## amorphous Co55Al27B18
ML-r2SCAN meta-GGA results
remark: a learned potential made the glass
formation energy per atom: -0.1 eV atom⁻¹

## amorphous (TiO2)0.591(HfO2)0.273(La2O3)0.136
ML-r2SCAN+rVV10 results
remark: a learned potential made the glass
formation energy per atom: -3.6 eV atom⁻¹

## amorphous Co75Hf11Al14
ML-r2SCAN meta-GGA results
remark: a learned potential made the glass
formation energy per atom: -0.1 eV atom⁻¹

## amorphous In11Ge12Se77
ML-r2SCAN+rVV10 results
remark: a learned potential made the glass
formation energy per atom: -0.2 eV atom⁻¹

## amorphous B17N83
ML-r2SCAN meta-GGA results
remark: a learned potential made the glass
formation energy per atom: -0.6 eV atom⁻¹

## amorphous Al0.62Si0.38O1.519N0.114
ML-r2SCAN+rVV10 results
remark: a learned potential made the glass
formation energy per atom: -2.9 eV atom⁻¹

## amorphous Si85Al15 oxynitride with 88% N
ML-r2SCAN+rVV10 results
remark: a learned potential made the glass
formation energy per atom: -1.3 eV atom⁻¹

## amorphous (SiO2)0.795(In2O3)0.205
ML-r2SCAN+rVV10 results
remark: a learned potential made the glass
formation energy per atom: -2.6 eV atom⁻¹

## amorphous Te0.77Si0.23O1.405N0.396
ML-r2SCAN+rVV10 results
remark: a learned potential made the glass
formation energy per atom: -1.3 eV atom⁻¹

## amorphous In54Al25Ge21
ML-r2SCAN+rVV10 results
remark: a learned potential made the glass
formation energy per atom: 0.1 eV atom⁻¹

## amorphous W46B32Ta22
ML-r2SCAN meta-GGA results
remark: a learned potential made the glass
formation energy per atom: 0.0 eV atom⁻¹

## amorphous Al75Mg25 oxynitride with 17% N
ML-r2SCAN+rVV10 results
remark: a learned potential made the glass
formation energy per atom: -2.8 eV atom⁻¹